Estimates, from a fitted model

For each compound: ML-estimated average volume per atom [Å³]; ML-estimated bulk modulus B [GPa]; ML-estimated Debye temperature [K]; ML-estimated linear thermal expansivity [×10⁻⁶ K⁻¹]; ML-estimated formation enthalpy [eV/atom]
BH4SN2Cl3O6 13.93, 12, 244, 31.9, -0.79
K2LiAs (#225) 29.8, 19, 231, 33.5, -0.56
AgAs7PS7Br 25.3, 18, 183, 20.3, -0.18
Rb2MoBr5O 31.0, 12, 123, 35.8, -1.50
B10H3IBr2N2Cl2 (#1) 16.85, 18, 250, 23.2, -0.46
Si2MoH6S2OF (#14) 13.71, 17, 276, 20.3, -0.72
Cs2Sn2Sb3 40.9, 18, 136, 23.0, -0.39
Yb0.24Eu2.76Ag2 32.6, 27, 141, 25.5, -0.29
NaAuH4S2Br4 20.9, 14, 145, 32.3, -0.52
PAsH5NO6 9.90, 27, 346, 24.3, -1.29
RbNa2InSb2 32.7, 22, 182, 25.1, -0.49
Sc2Ge 20.4, 90, 420, 12.2, -0.88
RbMn2O4 13.58, 80, 364, 14.5, -2.03
Ti2Al4.8Si0.2 15.69, 110, 625, 13.3, -0.44
YRhGe 18.58, 120, 342, 11.7, -1.01
LaB0.4Al0.6H6 9.79, 52, 452, 15.5, -0.37
Cs3Ga2Br8 (#152) 37.5, 11, 114, 34.6, -1.61
CoP3H2O10 11.40, 45, 451, 14.5, -2.05
Tb2P4C3 16.98, 74, 339, 9.4, -0.49
Co0.43Cu0.57Fe2O4 10.56, 170, 497, 9.4, -1.52
SbBrO 22.5, 25, 173, 23.5, -1.13
K2In5H4SO2 (#61) 19.85, 25, 202, 21.0, -0.68
Sm2Se2O7 14.20, 90, 338, 14.8, -2.42
Li2TeOsO6 11.87, 56, 326, 17.7, -1.55